| Formula | Space group | Case | Method | Remark | Result |
|---|---|---|---|---|---|
| amorphous Al52B48 oxynitride with 46% N | - | - | ML-r2SCAN+rVV10 | a learned potential made the glass | formation energy -2.0 eV/atom |
| Pr2Be2GeO7 | P-421m | - | ML-r2SCAN+U | - | bulk modulus 153 GPa |
| ScAl7N8 | Cm | Al vacancy | ML-r2SCAN with HSE06 band edges | further charges may be stable | transition level above valence band (0/-1) 1.8 eV |
| Fr2BeGeS4 | Aea2 | - | ML-HSE06 | - | estimated band gap 3.7 eV |
| Gd7YW4O24 | C2 | - | ML-r2SCAN+U, with HSE06's ε∞ | - | static dielectric constant 21 |
| ZrSi–c-BN(001) interface | - | - | ML-r2SCAN with HSE06 band edges | this method failed a lab check | electron barrier 3.3 eV |
| film of La0.9Mg0.1O1.45 on InP | - | - | ML-r2SCAN with hybrid band edges | a learned potential made the glass; this method failed a lab check | electron barrier 2.5 eV |
| rubidium calcium trifluoride | Pnma | fluorine vacancy (V_F) | ML-r2SCAN with HSE06 band edges | further charges may be stable | transition level above valence band (+1/0) 6.9 eV |
| Mg2Cr3VS8 | R-3m | - | ML-HSE06 | - | estimated band gap 1.8 eV |
| ScInN | P-3m1 | (0001) surface | ML-r²SCAN | - | surface energy 0.4 J/m2 |
| Ca2ZnHgSe4 (001) | Amm2 | from the bulk band edges | ML-r2SCAN+rVV10 | - | ionization potential 5.9 eV |
| WSi2N4 monolayer on a NbSe2 electrode | - | - | ML-r2SCAN+rVV10 | - | unrelaxed work of separation 0.3 J/m² |
| BeSiNiGeN4 (001) | P-1 | - | ML-r²SCAN | - | surface energy 1.8 J/m2 |
| TiV2O7 | C2/c | titanium self-interstitial (Ti_i), in the growth environment that most promotes this defect | ML-r2SCAN with HSE06 band edges | further charges may be stable | formation energy with Fermi level in mid gap -1.8 eV |
| Ca8In15SbO32 | R-3m | - | ML-r²SCAN | - | static dielectric constant 11 |
| Zr3Ti6CS12 (115) | Fddd | - | an ML model of the study of adsorption in HSE06+D4 (starting from r2SCAN+rVV10's structures) | - | adsorption energy of O by HSE06+D4 -0.8 eV |
| WIr–Si(111) interface, with Mo segregated at the interface | - | - | ML-r2SCAN with HSE06 band edges | this method failed a lab check | electron barrier 0.6 eV |
| NaAgH4Ir2S4N2 | P-1 | - | ML-r²SCAN | - | hole mass 1.6 m_e |
| film of Cu(111) on CoGe2(201) | - | - | ML-r2SCAN+rVV10 | this method failed a lab check | work of separation 2.8 J/m² |
| Ca2V6W4O25 | Pmc2_1 | - | ML-r²SCAN | - | shear modulus 79 GPa |
| Zr2SiN4 | P-1 | carbon atom occupying a nitrogen lattice site (C_N) | ML-HSE06 | further charges may be stable | transition level above valence band (0/-1) 0.9 eV |
| KNa3Nb4O12 | Pc | - | ML-r²SCAN | - | electronic permittivity by r2SCAN 4.9 |
| Zn3In2Se6 | C2 | (101) surface | ML-r2SCAN+rVV10 | - | surface energy 0.6 J/m2 |
| Ti8Au24CuHg7 | P4mm | - | ML-r²SCAN | - | estimated band gap 0.0 eV |
| Cs4Pt2BrCl7F4 | Cc | - | ML-r2SCAN+U+rVV10 | - | electron effective mass 2.6 m_e |
| film of TbAs(100) on cubic GaN(110) | - | - | ML-r2SCAN+rVV10 | this method failed a lab check | work of separation 1.1 J/m² |
| Sc2ZrSn | P4/mmm | - | ML-r2SCAN+rVV10 | - | shear modulus 45 GPa |
| Ag2SeCl6 (01-12) | R-3 | - | ML-RPBE | - | adsorption energy of N by RPBE 2.6 eV |
| In0.8125Al0.1875P/In0.5Ga0.5As0.8125P0.1875 on GaAs(001) | - | - | ML-HSE06+SOC | this method failed a lab check | hole barrier from the first layer into the second -0.5 eV |
| Y2W4O15 | P2_1/c | - | ML-r2SCAN+rVV10 | - | bulk modulus 45 GPa |
| Ti4FeSi | P4/mcc | - | ML-r2SCAN, quasi-harmonic to first order | - | mean linear thermal expansion at 300 K by r2SCAN 9 10⁻⁶/K |
| SrZrO3–SrSnO3 heterointerface on KTaO3(001) | - | - | an ML model of a dielectric-dependent hybrid+SOC | this method failed a lab check | hole barrier from the first layer into the second 0.2 eV |